These calculated values have been blurred a little, so none is exact

Within approximate HSE, Ge on Al's site next to Ge on Al's site in α-Al2O3 [R-3c] is found to have a (0/2+) defect level above the top of the valence band of 5.47 eV.
The (B_Si + F_i) complex in low quartz (SiO2) was studied in approximate HSE (remark: B_Si–F_i(0) can rearrange into a lower defect; B_Si–F_i can rearrange into a lower defect), where its (-/0) defect level above the top of the valence band equals 3.74 eV.
Within approximate HSE, the (C_O + W_Hf) complex in monoclinic HfO2 (remark: C_O–W_Hf can rearrange into a lower defect) is found to have a (3-/2-) defect level above the top of the valence band of 5.08 eV.
Within approximate HSE, the (Ge_Ga + N_i) complex in wurtzite GaN [P6_3mc, hexagonal] is found to have a (+/2+) defect level above the top of the valence band of 1.13 eV.
Within approximate HSE, the (Si_Hf + O_i) complex in monoclinic ordered Hf0.5Zr0.5O2 [Pc, monoclinic] (long-range-ordered alloy) (remark: some electrons of Si_Hf–O_i(-4) may be the host's own; Si_Hf–O_i(-4) may not be converged) is found to have a (4-/2-) defect level above the top of the valence band of 4.97 eV.
Within approximate HSE, the (N_O + Ti_Hf) complex in tetragonal HfSiO4 [I4_1/amd, tetragonal] is found to have a (+/2+) defect level above the top of the valence band of 1.42 eV.